Ba2Lu2O5 [Cmce] | ML-HSE06 | predicted SOC-corrected band gap: 4.4 eV
GdScAl2O6 [R-3] | ML-GW (G₀W₀@r2SCAN) | predicted SOC-corrected band gap: 7.5 eV
SrAgAl₄ [#63] | ML-r²SCAN | predicted SOC-corrected band gap: 0.0 eV
ScNdPt₂ [#225] | ML-r²SCAN (remark: 4f levels left out) | predicted SOC-corrected band gap: 0.0 eV
NaBe₂MgF₈ [#148] | ML-r2SCAN+U | predicted SOC-corrected band gap: 0.0 eV
K₂Al₂As₂O₇ [#164] | ML-HSE06 | predicted SOC-corrected band gap: 5.6 eV
CaY7Ag3BiSb3 [P3m1] | ML-r2SCAN+rVV10 | predicted SOC-corrected band gap: 0.0 eV
Zn₂BiOsO₆ [#146] | ML-r²SCAN | predicted SOC-corrected band gap: 0.7 eV
Li₂MgUTl₂Ge₂S₈ [#12] | ML-HSE06+D3 | predicted SOC-corrected band gap: 1.9 eV
RaCr₂Ni₂Te₆S₂ [#12] | ML-r2SCAN+rVV10 | predicted SOC-corrected band gap: 0.0 eV
AgAu₂TaTe₄ [#111] | ML-r2SCAN+rVV10 | predicted SOC-corrected band gap: 1.0 eV
KHg₂AlTe₄ [#121] | ML-r2SCAN+rVV10 | predicted SOC-corrected band gap: 0.6 eV
Ca3AgZn8 [R3m] | ML-r²SCAN | predicted SOC-corrected band gap: 0.0 eV
Mg6Ru5Sn [Immm] | ML-r²SCAN | predicted SOC-corrected band gap: 0.0 eV
Cd3Al2Se6 [R-3m] | ML-HSE06 | predicted SOC-corrected band gap: 1.3 eV
Ti5Mn4Pd [P4/mmm] | ML-r²SCAN | predicted SOC-corrected band gap: 0.0 eV
La₃Pt₃Sb₄ [#220] | ML-GW (G₀W₀@r2SCAN) | predicted SOC-corrected band gap: 0.6 eV
Ra₂La₂S₅ [#64] | ML-HSE06 | predicted SOC-corrected band gap: 2.6 eV
KZn₂F₅ [#11] | ML-HSE06 | predicted SOC-corrected band gap: 6.5 eV
Sc5CuPd2Pt4 [P-31m] | ML-r²SCAN | predicted SOC-corrected band gap: 0.0 eV
ZnIn₂Se₂S₂ [#1] | ML-r2SCAN+rVV10 | predicted SOC-corrected band gap: 1.6 eV
BiFeWO₆ [#149] | ML-r2SCAN+U | predicted SOC-corrected band gap: 1.6 eV
CsAg2Ru3ClO13 [P21/c] | ML-r2SCANh | predicted SOC-corrected band gap: 1.8 eV
Ba6TmAc(BO3)6 [R-3] | ML-HSE06 (remark: 4f levels left out) | predicted SOC-corrected band gap: 6.1 eV
Hf6OsSi2 [P-62m] | ML-r²SCAN | predicted SOC-corrected band gap: 0.0 eV
Pu2NiCoO8 [P-1] | ML-r2SCAN+U | predicted SOC-corrected band gap: 0.6 eV
NaLiUPbSe₄ [#8] | ML-HSE06 | predicted SOC-corrected band gap: 1.7 eV
HfV₄Fe₂O₁₃ [#1] | ML-GW (G₀W₀@r2SCAN) | predicted SOC-corrected band gap: 1.0 eV
K6TeO6 [R-3] | ML-HSE06 | predicted SOC-corrected band gap: 3.4 eV
Cs₄Cu₂BiP [#38] | ML-r2SCANh | predicted SOC-corrected band gap: 1.6 eV
Ba₂Pt₃TiGa₄ [#25] | ML-r²SCAN | predicted SOC-corrected band gap: 0.0 eV
La₃ZnIn₂ [#123] | ML-r²SCAN | predicted SOC-corrected band gap: 0.0 eV